ordered Rb0.75Na0.75Li0.5IrO3 in #12, 300 K | ML-DFT-r2SCAN | ω at 50% κ_ph accumulation 52.1 cm^-1
CaPb2O3 in Pnma, at 300 K | ML-r²SCAN+rVV10 | ω at 50% κ_ph accumulation 32.4 cm^-1
Na2ScInO4 in P-3m1, at 300 K | ML-DFT-r2SCAN | ω at 50% κ_ph accumulation 102 cm^-1
palladium sulfate in #63, 300 K | ML-r²SCAN+U | ω at 50% κ_ph accumulation 58.6 cm^-1
Al4MnAs4Se in #160, 300 K | ML-DFT-r2SCAN | ω at 50% κ_ph accumulation 64.8 cm^-1
Ba2Cd3TeS4 in I-4m2, at 300 K | ML-r²SCAN+rVV10 | ω at 50% κ_ph accumulation 38.4 cm^-1
Cr3Cd5O12Cl in #173, 300 K | ML-r²SCAN+U | ω at 50% κ_ph accumulation 32.4 cm^-1
Pb4Ni2ZnS3O14 in #64, 300 K | ML-r²SCAN+U | ω at 50% κ_ph accumulation 41.8 cm^-1
GaP2 in Pnma, at 300 K | ML-r²SCAN+rVV10 | ω at 50% κ_ph accumulation 57.7 cm^-1
LaGaSe2 in Pm, at 300 K | ML-r²SCAN+rVV10 | ω at 50% κ_ph accumulation 50.7 cm^-1
PtO5S in #14, 300 K | ML-DFT-r2SCAN | ω at 50% κ_ph accumulation 50.4 cm^-1
Sn3RbGeI9 in #1, 300 K | ML-r²SCAN+rVV10 | ω at 50% κ_ph accumulation 17.6 cm^-1
AmPbF7 in #4, 300 K | ML-DFT-r2SCAN | ω at 50% κ_ph accumulation 34.7 cm^-1
K8NiTe8Pd7 in P63mc, at 300 K | ML-r²SCAN+rVV10 | ω at 50% κ_ph accumulation 21.1 cm^-1
K2NiF4-type MnSr2O4, 300 K | ML-r²SCAN+U | ω at 50% κ_ph accumulation 78.8 cm^-1
Cu3PSe2S2 in Pmn21, at 300 K | ML-DFT-r2SCAN | ω at 50% κ_ph accumulation 32.9 cm^-1
SrPt(BO3)2 in R-3, at 300 K | ML-DFT-r2SCAN | ω at 50% κ_ph accumulation 66.3 cm^-1
Mn2CaF6 in #60, 300 K | ML-r²SCAN+U | ω at 50% κ_ph accumulation 54.9 cm^-1
CoPdCaF6 in #146, 300 K | ML-r²SCAN+U | ω at 50% κ_ph accumulation 47.7 cm^-1
Ga2Ba2O5 in #14, 300 K | ML-DFT-r2SCAN | ω at 50% κ_ph accumulation 36.2 cm^-1
SbTeS in #12, 300 K | ML-r²SCAN+rVV10 | ω at 50% κ_ph accumulation 32.9 cm^-1
Ga2Na2GeS6 in #43, 300 K | ML-DFT-r2SCAN | ω at 50% κ_ph accumulation 29.7 cm^-1
Hf2La4Te5O5 in #2, 300 K | ML-DFT-r2SCAN | ω at 50% κ_ph accumulation 42.2 cm^-1
Li2ZrSe2S in Immm, at 300 K | ML-DFT-r2SCAN | ω at 50% κ_ph accumulation 55.0 cm^-1